Estimates, from a fitted model

Columns: ML-estimated bandgap [electronvolts]; ML-estimated high-frequency dielectric constant; ML-estimated average volume per atom [Å³]; ML-estimated Debye temperature [K]
Eu4Ga2Se2S5: 2.02 5.5 25.4 234
BaFe2P2O7: 3.08 3.1 12.98 411
FePbClO2: 2.04 5.3 16.87 230
Nd3TeO7: 4.00 4.1 14.26 417
PAu6S5O: 1.67 7.2 21.5 126
Al4SnSe7: 2.94 5.9 26.0 228
LiCaGaF5.8Pr0.2: 9.38 2.1 12.36 396
N2S3Y4: 2.30 5.7 20.9 347
K3SmAs2S6.4Se1.6: 2.06 4.5 28.2 192
Bi1.97Ca0.03Se3: 0.37 22 28.4 178
C4Li19Cs19Co7N4Se19: 1.75 4.1 26.2 163
K2MgHgS3: 2.86 4.1 26.8 195
Dy1.8La0.2Zr2O7: 4.86 4.2 13.27 516
BaGa0.01In0.99BO3F2: 4.74 2.8 13.40 334
ZnLa3FeS7: 1.65 6.1 22.4 270
Na2Fe3Se4: 0.91 7.1 21.2 200
Sr0.06Ba1.94ScAsO6: 4.35 4.1 13.24 530
Cu1.93Sr0.245Zn0.735Si1.03Se4: 2.29 6.9 21.8 261
orthorhombic Y3GaTe6 [Cmc2_1]: 1.02 9 31.7 200
KBaFe0.92Mn0.08O3: 2.22 3.6 17.90 314
Ga0.01As0.01Cd0.99S0.99: 2.41 5.3 24.9 216
La(BiS2)3: 0.95 12 25.2 218
Rb1.2Cs0.8CdO2: 2.91 3.4 22.0 195
Y2WO2F8: 4.81 2.6 13.09 341
Cd0.4Hg0.6Zn7Se8: 2.07 6.3 23.4 251
Bi4Al6Mo3Se24: 1.23 8 26.7 178
Li2Mg3(B4O7)4: 7.84 2.6 9.00 811
CsTbSe2: 2.93 5.1 32.3 203
Sr0.02Ca0.98PrCrO4: 3.16 4.4 12.45 528
NaCuSb2Se4: 1.08 12 25.2 192
Bi2BP3O12: 4.48 3.5 12.63 391
Ta1.84Nb0.16PdS6: 0.81 16 19.34 240